Formula, Space group, System, Theory, Remark, ε(0/+) − E_v [eV]
YAgSnS4, Imma, antisite S on the Sn sublattice, ML-r2SCAN+rVV10 with HSE06 band edges, further charges may be stable, 0.46
Sr4CaZn2CdS8, P63/m, S-site F, ML-HSE06, further charges may be stable, 2.75
BaGaSnH, P3m1, Sn vacancy, ML-r2SCAN with HSE06 band edges, further charges may be stable, 0.14
InSiO3, P-31m, O-site N, ML-r2SCAN with HSE06 band edges, further charges may be stable, 0.48
Ba2(AsO4)F, I-42d, F vacancy, ML-r2SCAN with HSE06 band edges, further charges may be stable, 4.70
Y4GeO8, Pnma, O-site F, ML-r2SCAN with HSE06 band edges, further charges may be stable, 4.47
Pb3Gd2Zr3O12, Im-3m, Pb vacancy, ML-r2SCAN with HSE06 band edges, further charges may be stable, 0.53
Sr2Sn, Pnma, Sn self-interstitial, ML-HSE06, further charges may be stable, 0.22
Rb3ZnH5, I4/mcm, Cu interstitial defect, ML-HSE06, further charges may be stable, 3.24
AlAs3O9, C2/c, H interstitial defect, ML-HSE06, further charges may be stable, 3.71
SiAs2, Pbam, As-site O, ML-HSE06, further charges may be stable, 0.44
Cs4Mg3H10, Cmce, Mg-site Nd, ML-DD-RSH-CAM, further charges may be stable; 4f levels left out, 3.79
Sr2SbN3, Cmc21, Sb on Sr's site, ML-HSE06, further charges may be stable, 2.08
InSiTe3, P-31m, Cl on Te's site, ML-DD-RSH-CAM, further charges may be stable, 1.02
Sr2Zn2O2SeS, P3m1, Zn-site Al, ML-r2SCAN with HSE06 band edges, further charges may be stable, 3.08
ordered In0.5Sc0.5N, I-42d, Sc self-interstitial, ML-r2SCAN with HSE06 band edges, further charges may be stable, 2.49